Estimates, from a fitted model

# ML-estimated volume per atom [Å³ per atom]; ML-estimated bulk modulus B [GPa]
La1 O4 Pt1 Sr1 14.32, 135
CoH8P4Br2O2 14.37, 14.5
Ag2BrClO3 18.00, 29.7
Na3AlO4F3 (Cmc21) 11.86, 54
Ni3 Sr7 36.5, 20.2
Ba1 Ni2 Tl2 23.7, 49.6
C₃H₇PbBrO 12.07, 14.7
CsTmSeO3F2 18.43, 33.3
Cl4 Mo3 Ni3 Rb1 19.73, 44.7
K2GeBr6 (Fm-3m) 31.2, 14.5
NaYbCS3F2 17.77, 35.4
Br9 Cs3 Pt2 34.0, 11.4
F9 Rb2 Se1 Y1 16.86, 24.0
Ti28H18N6 10.15, 161
Os2 Ti1 15.01, 303
Fe₃Si₀.₈Ge₀.₂ (Pnma) 11.61, 157